{"compound": "YSn4Te2 (0001)", "space_group": "P-3m1", "method": "ML-r²SCAN", "work function φ [eV]": 6.0}
{"compound": "BaZrO3", "space_group": "R-3c", "system": "Al at the Zr position (Al_{Zr})", "method": "ML-HSE", "remark": "further charges may be stable", "(-1/0) thermodynamic transition level above the valence band edge [eV]": 0.7}
{"compound": "Sc5Ti12Ga2Co5", "space_group": "C2", "method": "ML-r²SCAN", "ρ(300 K) [μΩ cm]": 219}
{"compound": "InGaAs (In fraction 0.1875)/GaAs heterojunction, (001) orientation, at the in-plane lattice constant of In0.9375Ga0.0625P", "method": "ML-HSE06+SOC", "remark": "this method failed a lab check", "conduction band discontinuity ΔEc (positive if higher in GaAs) [eV]": 0.1}
{"compound": "Mo5Ru15N16", "space_group": "Pmmn", "method": "ML-r²SCAN", "elastic shear modulus [GPa]": 188}
{"compound": "MnSnTe2", "space_group": "R-3m", "method": "ML-r2SCAN+rVV10", "predicted energy gap [eV]": 0.0}
{"compound": "monolayer SnO on TiSe2", "method": "ML-r2SCAN+rVV10", "work of separation without relaxation [J/m2]": 0.2}
{"compound": "interface between CoAl(110) and Mo2N(100) (anti-anatase type)", "method": "ML-r2SCAN+rVV10", "remark": "this method failed a lab check", "work of interfacial separation per unit area [J/m2]": 3.5}
{"compound": "KZnBi", "space_group": "Pnma", "system": "(201) surface", "method": "ML-r²SCAN", "work function φ [eV]": 3.0}
{"compound": "BaHf0.5Ge0.5O3/Ba0.5Sr0.5Sn0.25Ti0.75O3 heterojunction, (001) orientation, at the in-plane lattice constant of SrTiO3", "method": "an ML model of a dielectric-dependent hybrid+SOC", "remark": "this method failed a lab check", "valence band discontinuity ΔEv (positive if higher in BaHf0.5Ge0.5O3) [eV]": -0.3}
{"compound": "Sc4C3Si2 (0001)", "space_group": "P-3m1", "method": "ML-r2SCAN+rVV10", "work function φ [eV]": 5.0}
{"compound": "amorphous S92Ta8 oxide", "method": "ML-r2SCAN+rVV10", "remark": "a learned potential made the glass", "gravimetric density [g/cm3]": 3.2}